Estimates for ideal, clean interfaces

ML-r²SCAN+rVV10 predicts that a lutetium(0001)/Cu<sub>3</sub>Sn(001) junction has a work of separation per unit area of 2.87 J/m2. ML-r²SCAN+rVV10 gives a potassium hydride (110)/AlInAs<sub>2</sub>(001) [zincblende (100)] junction a work of separation per unit area of 1.09 J/m2. ML-r²SCAN+rVV10 predicts that a scandium(III) sulfide (001)/sodium selenide (111) junction has a work of separation per unit area of 0.49 J/m2. ML-r²SCAN+rVV10 predicts that P21/m Pt6Si5(001) on Pm-3m TmIn3(110) has a work of separation per unit area of 2.69 J/m2. ML-r²SCAN+rVV10 predicts that a lead(110)/dititanium carbide (110) junction has a work of separation per unit area of 2.76 J/m2. ML-r²SCAN+rVV10 predicts that C2/m Pt3Si(11-1) on R-3m GeSb2Te4(0001) (remark: this method failed a lab check: work of separation) has a work of separation per unit area of 1.17 J/m2. ML-r²SCAN+rVV10 gives P63/mmc Ti2GaN(0001) on C2/m In2Ge2O7(111) (remark: this method failed a lab check: work of separation) a work of separation per unit area of 4.61 J/m2. ML-r²SCAN+rVV10 predicts that a lanthanum tristannide (110)/AgScSe<sub>2</sub>(10-10) junction (remark: this method failed a lab check: work of separation) has a work of separation per unit area of 1.23 J/m2. ML-r²SCAN+rVV10 gives a niobium-tin(110)/thallium tetrafluoroaluminate (001) junction (remark: this method failed a lab check: work of separation) a work of separation per unit area of 1.11 J/m2. ML-r²SCAN+rVV10 gives I4/mmm In(001) on P63/mmc Cr2AlC(0001) a work of separation per unit area of 3.04 J/m2. ML-r²SCAN+rVV10 predicts that a LiPd(0001)/Si<sub>2</sub>CN<sub>4</sub>(100) junction (remark: this method failed a lab check: work of separation) has a work of separation per unit area of 1.87 J/m2. ML-r²SCAN+rVV10 gives a tantalum triselenide (001)/palladium(100) junction a work of separation per unit area of 1.9 J/m2. ML-r²SCAN+rVV10 gives a ruthenium(0001)/NbRu(111) junction a work of separation per unit area of 4.9 J/m2. ML-r²SCAN+rVV10 gives a molybdenum monocarbide (11-20)/FeNi<sub>3</sub>(110) junction a work of separation per unit area of 4.13 J/m2. ML-r²SCAN+rVV10 predicts that Fm-3m HgPo(110) on R-3c LaAlO3(10-14) (remark: this method failed a lab check: work of separation) has a work of separation per unit area of 0.67 J/m2. ML-r²SCAN+rVV10 gives a lanthanum oxyorthosilicate (100)/strontium indate (001) junction a work of separation per unit area of 1.18 J/m2.